Neural-network predictions (not calculations)

ML-DFT-r2SCAN gives UTe15O48 (space group R-3) (at 300 K) an isotopically pure κph of 28.8 W/(m K). ML-DFT-r2SCAN gives Li3B6O10Cl (space group R3m) (300 K) an isotopically pure κph of 5.7 W/(m K). ML-DFT-r2SCAN predicts that Rb3CaGa3O7 (space group C2/m) (temperature: 300) has a κL (avg., isotopically pure, 300 K, r2SCAN-BTE) of 2.16 W/(m K). ML-DFT-r2SCAN predicts that Y4Sc2CS7 (space group Pnma) (300 K) has an isotopically pure κph of 2.40 W/(m K). ML-DFT-r2SCAN gives ErNiSb (space group F-43m) (300 K) an isotopically pure κph of 10.8 W/(m K). ML-DFT-r2SCAN gives ScSbSiO6 (space group P21/c) a κL (avg., isotopically pure, 300 K, r2SCAN-BTE) of 11.6 W/(m K). ML-r2SCAN+rVV10 gives ordered Sn0.5Ge0.5S (space group P2_1/m) a κL (avg., isotopically pure, 300 K, r2SCAN-BTE) of 2.68 W/(m K). ML-r2SCAN+rVV10 gives AgTlGa2O2S2 (space group C2/m) a κL (avg., isotopically pure, 300 K, r2SCAN-BTE) of 0.86 W/(m K).